{"compound": "strontium-carbon-oxygen-hydrogen glass (62 at.% Sr, 28 at.% C, 7 at.% O and 3 at.% H, mass density 2.171 g cm⁻³)", "method": "ML-r2SCAN", "remark": "a learned potential made the glass", "static dielectric constant": 14}
{"compound": "Pm-3m CsPbBr3(110) on Fd-3m Gd2Ti2O7(110), fit 2", "method": "ML-r2SCAN+rVV10 with HSE06 band edges", "remark": "4f levels left out", "valence offset (film less substrate) [eV]": 2.6}
{"compound": "face-centered cubic Ag(100) grown on orthorhombic CaZrO₃(001)", "method": "ML-r2SCAN+rVV10", "remark": "this method failed a lab check", "work of separation [J/m²]": 0.9}
{"compound": "SiO₂(110) [I-42d]/benitoite-type BaTiSi₃O₉(0001) heterostructure", "method": "ML-r2SCAN+rVV10 with HSE06 band edges", "valence offset (film less substrate) [eV]": -1.3}
{"compound": "rhombohedral AlSi₂P", "space_group": "R3m", "system": "(0001) face, from the bulk band edges", "method": "ML-HSE06", "ionization energy [eV]": 5.3}
{"compound": "orthorhombic Si₇O₄N₆", "space_group": "Cmc2₁", "method": "ML-DD-RSH-CAM with spin-orbit coupling", "predicted band gap [eV]": 6.1}
{"compound": "tetragonal BeIn₂GeN₄", "space_group": "I-4", "method": "ML-HSE06", "predicted band gap [eV]": 2.2}
{"compound": "amorphous Si67Al25La8 oxide", "method": "an ML model of a learned potential", "density [g/cm³]": 2.6}